Estimated by a model fitted to DFT

film of orthorhombic P(010) on orthorhombic perovskite YScO<sub>3</sub>(100)
functional: ML-estimated r2SCAN+rVV10
work per unit area to separate the interface into two free surfaces: 0.47 J/m2